Estimates for ideal, clean interfaces

Formula  Method  Remark  Work of separation (WoS) [J/m^2]
V (111) grown on TiO$_{2}$ (101) [P4$_{2}$/mnm]  ML-predicted r²SCAN+rVV10  this method failed a lab check: work of separation  3.6
Bi$_{2}$Ru$_{2}$O$_{7}$ (111) grown on In$_{2}$Si$_{2}$O$_{7}$ (010)  ML-predicted r²SCAN+rVV10  this method failed a lab check: work of separation  1.6
PtCoO$_{2}$ (01$\bar{1}$2) grown on BaBiO$_{3}$ (10$\bar{1}$)  ML-predicted r²SCAN+rVV10  this method failed a lab check: work of separation  1.7
Bi (01$\bar{1}$2) grown on TiSi$_{2}$ (111) [Fddd]  ML-predicted r²SCAN+rVV10  -  1
Hf$_{2}$Si (101) grown on cubic GeTe (100)  ML-predicted r²SCAN+rVV10  this method failed a lab check: work of separation  2.6
As (0001) grown on TiW (100) [bcc (100)]  ML-predicted r²SCAN+rVV10  -  3.1
Al (100) grown on RuP$_{2}$ (101)  ML-predicted r²SCAN+rVV10  this method failed a lab check: work of separation  2.4
IrO$_{2}$ (110) grown on Cu$_{3}$Au (110)  ML-predicted r²SCAN+rVV10  -  2.2